# A fitted model's guesses for known or invented materials (not simulated directly)

Ca1 Cr1 O6 W1 (P-31c) by ML-r²SCAN → vibrational free energy at 600 K -42 meV per atom
PbSbO2F (P21/m) by ML-r²SCAN → vibrational free energy at 600 K -128 meV per atom